Estimates for ideal, clean interfaces

Calculations on β-W (100) on a KBr (110) substrate with ML-r2SCAN+rVV10 (remark: this method failed a lab check: work of separation) yield an interfacial work of separation of 0.63 J/m^2.
Calculations on Au(001) on Mg-ended KMgF3(001) (cubic perovskite structure) with ML-r2SCAN+rVV10 (remark: this method failed a lab check: a work of adhesion's change between two substrates) yield an interfacial work of separation of 0.52 J/m^2.
Calculations on WC (10-10) on a Ti5Te4 (110) substrate with ML-r2SCAN+rVV10 yield an interfacial work of separation of 1.78 J/m^2.
With ML-r2SCAN+rVV10, we obtain for Fm-3m Co2MnGa(100) on C2/m Pt3Si(110) an interfacial work of separation of 4.38 J/m^2.
With ML-r2SCAN+rVV10, we obtain for Cmc21 Bi2GeO5(110) on Fm-3m KF(100) an interfacial work of separation of 0.41 J/m^2.
With ML-r2SCAN+rVV10, we obtain for HfTe2 (0001) on a SrHg (110) substrate an interfacial work of separation of 0.98 J/m^2.
With ML-r2SCAN+rVV10, we obtain for Mo3Ge (100) on a ZrS3 (001) substrate (remark: this method failed a lab check: work of separation) an interfacial work of separation of 2.07 J/m^2.
With ML-r2SCAN+rVV10, we obtain for ZnSiN2 (010) on a Sb2Te3 (0001) substrate an interfacial work of separation of 0.45 J/m^2.
With ML-r2SCAN+rVV10, we obtain for P6/mmm ScB2(11-20) on Pnma PtSi(011) an interfacial work of separation of 4.17 J/m^2.
With ML-r2SCAN+rVV10, we obtain for WB (112) on a LaP (100) substrate (remark: this method failed a lab check: work of separation) an interfacial work of separation of 2.14 J/m^2.
Calculations on Ti2AlN (10-10) on a MoB2 (10-11) substrate with ML-r2SCAN+rVV10 yield an interfacial work of separation of 2.87 J/m^2.
Calculations on Im-3m Fe(111) on Pnma PdSi(101) with ML-r2SCAN+rVV10 yield an interfacial work of separation of 3.98 J/m^2.
With ML-r2SCAN+rVV10, we obtain for PbI2 (0001) [4H polytype] on a GaAs (111)B substrate an interfacial work of separation of 0.21 J/m^2.
With ML-r2SCAN+rVV10, we obtain for P4/mmm TaRu(110) on P213 FeSi(100) (remark: this method failed a lab check: work of separation) an interfacial work of separation of 4.92 J/m^2.
Calculations on Y2BiO2 (001) on a CaGe2O5 (010) substrate with ML-r2SCAN+rVV10 (remark: this method failed a lab check: work of separation) yield an interfacial work of separation of 1.33 J/m^2.
With ML-r2SCAN+rVV10, we obtain for Ta (110) on a monazite-structured LaPO4 (001) substrate (remark: this method failed a lab check: a work of adhesion's change between two substrates) an interfacial work of separation of 1.21 J/m^2.
Calculations on Co2FeSi (111) on a Ni3N (0001) substrate with ML-r2SCAN+rVV10 yield an interfacial work of separation of 4.62 J/m^2.
With ML-r2SCAN+rVV10, we obtain for Te (10-10) on a RbLuO2 (0001) substrate an interfacial work of separation of 0.44 J/m^2.
Calculations on Ti5Si3 (10-10) on a Ti3AlN (110) substrate with ML-r2SCAN+rVV10 yield an interfacial work of separation of 4.67 J/m^2.
Calculations on CaTi2O4 (010) on a NbSe2 (0001) substrate with ML-r2SCAN+rVV10 yield an interfacial work of separation of 1.36 J/m^2.
Calculations on P63/mmc Hf(0001) on I-42m Cu2CdSnS4(001) with ML-r2SCAN+rVV10 (remark: this method failed a lab check: work of separation) yield an interfacial work of separation of 3.09 J/m^2.
With ML-r2SCAN+rVV10, we obtain for P6/mmm SrPd5(11-21) on Fm-3m Cu(110) an interfacial work of separation of 3.11 J/m^2.
Calculations on LaMg2 (110) on a Mg3P2 (110) substrate with ML-r2SCAN+rVV10 (remark: this method failed a lab check: work of separation) yield an interfacial work of separation of 1.59 J/m^2.
Calculations on R-3m PtCoO2(01-12) on Pmn21 Cu3PSe4(010) with ML-r2SCAN+rVV10 (remark: this method failed a lab check: work of separation) yield an interfacial work of separation of 1.18 J/m^2.
Calculations on NiAl (110) on a Mo-ended A15-structured Mo3Si (001) substrate with ML-r2SCAN+rVV10 (remark: this method has passed no lab check, and failed one on pairs that react) yield an interfacial work of separation of 3.28 J/m^2.
Calculations on Pd13Te3 (111) on an InF3 (0001) substrate with ML-r2SCAN+rVV10 (remark: this method failed a lab check: work of separation) yield an interfacial work of separation of 0.81 J/m^2.
Calculations on Ru7B3 (0001) on a GeSb2Te4 (0001) substrate with ML-r2SCAN+rVV10 (remark: this method failed a lab check: work of separation) yield an interfacial work of separation of 2.48 J/m^2.
With ML-r2SCAN+rVV10, we obtain for ZrRu (111) on a BaCu2S2 (001) substrate (remark: this method failed a lab check: work of separation) an interfacial work of separation of 3.46 J/m^2.
With ML-r2SCAN+rVV10, we obtain for Hf (0001) on a ZnGeAs2 (101) substrate (remark: this method failed a lab check: work of separation) an interfacial work of separation of 2.64 J/m^2.
With ML-r2SCAN+rVV10, we obtain for YH2 (111) on a LaCuO2 (01-12) substrate (remark: this method failed a lab check: work of separation) an interfacial work of separation of 1.28 J/m^2.
With ML-r2SCAN+rVV10, we obtain for ThTe (110) on a Ti2C (110) substrate an interfacial work of separation of 2.52 J/m^2.
With ML-r2SCAN+rVV10, we obtain for Ti3Se4 (10-10) on a Co2FeAl (110) substrate an interfacial work of separation of 2.04 J/m^2.